Estimates for ideal, clean interfaces

Q: What does ML-estimated r2SCAN+rVV10 give for P-62m TaN(11-20) covered by Pm-3m ScAl3(100)?
A: The work of separation is 3.3 J m-2.

Q: What does ML-estimated r2SCAN+rVV10 give for Fd-3m MgAl2O4(110) covered by R-3m LiCoO2(10-14)?
A: The work of separation is 1.3 J m-2.

Task: estimate the ML-estimated r2SCAN+rVV10 result for Pm-3m SrTl(110) covered by Fd-3m Bi2Ru2O7(110).
Answer: work of separation 2.4 J m-2

Q: What does ML-estimated r2SCAN+rVV10 give for R-3 CrI3(0001) covered by Pm-3m ScPt(110) (remark: this method failed a lab check: work of separation)?
A: The work of separation is 0.8 J m-2.

Q: What does ML-estimated r2SCAN+rVV10 give for R-3m RbLaO2(0001) covered by Fd-3m ScNi2(111) (remark: this method failed a lab check: work of separation)?
A: The work of separation is 0.5 J m-2.

Q: What does ML-estimated r2SCAN+rVV10 give for Pm-3m LuMg(100) covered by Pm-3m HfRu(110)?
A: The work of separation is 3.1 J m-2.

Q: What does ML-estimated r2SCAN+rVV10 give for P63/mmc Be(0001) on C2/m In2Si2O7(110) (remark: this method failed a lab check: work of separation)?
A: The work of separation is 1.4 J m-2.

Task: estimate the ML-estimated r2SCAN+rVV10 result for Pnma Sr3GeO(100) covered by R-3c Ba3W2O9(01-12).
Answer: work of separation 0.8 J m-2

Task: estimate the ML-estimated r2SCAN+rVV10 result for Au(111) bonded to VN(001) (remark: this method has passed no lab check, and failed one on pairs that react).
Answer: work of separation 1.5 J m-2

Q: What does ML-estimated r2SCAN+rVV10 give for Pd(111) bonded to Ta-ended Ta2N(0001) (remark: this method has passed no lab check, and failed one on pairs that react)?
A: The work of separation is 5.6 J m-2.

Q: What does ML-estimated r2SCAN+rVV10 give for P4mm PbTiO3(100) covered by R3m InGaZnO4(11-20)?
A: The work of separation is 1.9 J m-2.

Q: What does ML-estimated r2SCAN+rVV10 give for I4/mcm Cr5B3(112) on Pm-3m VTc(100)?
A: The work of separation is 5.7 J m-2.

Q: What does ML-estimated r2SCAN+rVV10 give for CoAl(110) on La2O3(0001) (A-type sesquioxide structure) (remark: this method failed a lab check: a work of adhesion's change between two substrates)?
A: The work of separation is 1.1 J m-2.

Q: What does ML-estimated r2SCAN+rVV10 give for P63/mmc Ho(10-11) on C2 Ni5Ge3(110)?
A: The work of separation is 3.6 J m-2.

Task: estimate the ML-estimated r2SCAN+rVV10 result for Fm-3m LuS(100) on F-43m SiC(100) (remark: this method failed a lab check: work of separation).
Answer: work of separation 3.6 J m-2

Q: What does ML-estimated r2SCAN+rVV10 give for R3c BiFeO3(11-20) covered by Pnma LaRhO3(100)?
A: The work of separation is 3.1 J m-2.

Q: What does ML-estimated r2SCAN+rVV10 give for Fm-3m ScSb(100) on Pnnm FeP2(101) (remark: this method failed a lab check: work of separation)?
A: The work of separation is 1.8 J m-2.

Q: What does ML-estimated r2SCAN+rVV10 give for Fd-3m CoCr2O4(100) covered by Fm-3m SrCl2(111)?
A: The work of separation is 1 J m-2.

Q: What does ML-estimated r2SCAN+rVV10 give for Pnma SrY2O4(001) covered by Fm-3m Ag(100) (remark: this method failed a lab check: work of separation)?
A: The work of separation is 1 J m-2.

Task: estimate the ML-estimated r2SCAN+rVV10 result for P-3m1 HfSe2(0001) covered by Pbam Ru5Si3(010) (remark: this method failed a lab check: work of separation).
Answer: work of separation 0.9 J m-2

Task: estimate the ML-estimated r2SCAN+rVV10 result for Pnma Ru2Si(001) covered by P-62m TaN(10-10).
Answer: work of separation 4.2 J m-2

Task: estimate the ML-estimated r2SCAN+rVV10 result for P-3m1 HfTe2(0001) on P63/m Nb3Se4(11-20).
Answer: work of separation 0.3 J m-2

Q: What does ML-estimated r2SCAN+rVV10 give for P-1 In4Sn3O12(001) covered by Im-3m W(110) (remark: this method failed a lab check: work of separation)?
A: The work of separation is 3 J m-2.

Task: estimate the ML-estimated r2SCAN+rVV10 result for Fm-3m Ir(110) covered by Fm-3m Au(111).
Answer: work of separation 3.3 J m-2